Calculated results with some random noise added

approximate HSE gives N on O's site next to Si on Al's site in θ-Al2O3 [C2/m] an E_bind (positive means attraction) for neutral pair from neutral constituents of 5.34 eV. approximate HSE gives the vacancy-Cl pair (Vac_W–Cl_Se) in 2H-tungsten diselenide an E_bind (positive means attraction) for neutral pair from neutral constituents of 2.08 eV. approximate HSE predicts that the F-Ti pair (F_i–Ti_Hf) in monoclinic hafnium oxide [P2_1/c] (remark: Ti_Hf–F_i can rearrange into a lower defect; F_i can rearrange into a lower defect) has an E_bind (positive means attraction) for Ti_Hf′′ + F_i′ -> (Ti_Hf-F_i)′′′ of -0.36 eV. approximate HSE gives the K-Al pair (K_i–Al_Si) in quartz (silica) [P3_221] an E_bind (positive means attraction) for Al_Si′ + K_i^• -> (Al_Si-K_i)^× of 0.98 eV.